Formula	Method	Remark	Mass per unit volume [g/cm³]
a-As₁₄Te₆Se₆₆S₁₄ (at.%)	ML-r2SCAN+rVV10	a learned potential made the glass	4.10
a-Ta₂O₅–ZrO₂–Sc₂O₃ (62.6 mol% Ta₂O₅, 26.1 mol% ZrO₂, 11.3 mol% Sc₂O₃)	ML-r2SCAN+rVV10	a learned potential made the glass	7.07
a-Ti₀.₉₇Al₀.₀₃O₁.₅₄N₀.₂₉	ML-r2SCAN+rVV10	a learned potential made the glass	4.03
a-Ti₄₄Te₁₁Se₄₅ (at.%)	ML-r2SCAN+rVV10	a learned potential made the glass	4.80
a-HfO₂–Y₂O₃–SiO₂–MgO (50.9 mol% HfO₂, 15.6 mol% Y₂O₃, 20.8 mol% SiO₂, 12.7 mol% MgO)	ML-r2SCAN+rVV10	a learned potential made the glass	6.59
a-Ga₂O₃–SrO (42.9 mol% Ga₂O₃, 57.1 mol% SrO)	ML-r2SCAN+rVV10	a learned potential made the glass	4.78
amorphous Si55Zn45 oxide	ML-r2SCAN+rVV10	a learned potential made the glass	3.39
amorphous B49Si32Ge19 oxide	ML-r2SCAN+rVV10	a learned potential made the glass	2.35